According to ML-r2SCAN meta-GGA, rhombohedral Na₃Sc₃Se₈Zr (R-3m, no. 166) has a hole eff. mass of 0.58 m0.
According to ML-r²SCAN+rVV10, a Ti₃AlC(100) (Pm-3m)/SrCaSn(001) (Pnma) stack (remark: this method failed a lab check) has a separation work of 1.53 J m⁻².
At the ML-r²SCAN+rVV10 with HSE06 band edges level, a KLaO₂(0001) (R-3m)/BN(0001) (P6₃/mmc) heterostructure, coincidence cell 2 shows a valence band offset Ev(KLaO₂) − Ev(BN) of 4.11 eV.
According to ML-r²SCAN+rVV10, Fd-3m LaPt2(110) on P63/mmc MoSe2(0001) (remark: this method failed a lab check) has a separation work of 1.04 J m⁻².
According to ML-r2SCAN meta-GGA, (Ac,Sm)Ox-inserted amorphous SiO₂/HfO₂ (inserted cations: 50% Ac, 50% Sm) (remark: a learned potential made the glass; this method failed a lab check; the HfO2 is largely crystalline) has a Vth shift of -0.558 V.
According to ML-r²SCAN+U, hexagonal CrFe₃O₈Sc₄ (P6₃/mmc, no. 194) has an estimated energy band gap of 0.98 eV.
According to ML-r²SCAN with HSE06 band edges, a Sm_Sr center in triclinic HgO₂₀P₆Sr₃ (P-1, no. 2) (in the growth that favours it most) (remark: further charges may be stable) has a formation energy (EF = Eg/2) of 0.59 eV.
According to ML-r2SCAN meta-GGA, Co6SeF11 (R3m) has an electron effective mass of 15.9 m0.
At the ML-r2SCAN meta-GGA level, a monoclinic Ge₂S₅Sr₂(10-2) slab (P2₁/c, no. 14) shows an E_surf of 0.40 J m⁻².
According to ML-HSE06 hybrid DFT, monoclinic F₄InTl (P2₁/m, no. 11) has an estimated energy band gap of 4.59 eV.
According to ML-r2SCAN meta-GGA, tetragonal Au₄MnTi (P4/mmm, no. 123) has a B0 of 144 GPa.
At the ML-r2SCAN meta-GGA level, melt-quenched amorphous Si₃₂.₂Sc₂.₄O₆₀.₂N₅.₂ (remark: a learned potential made the glass) shows an estimated electronic gap counting tail states of 3.97 eV.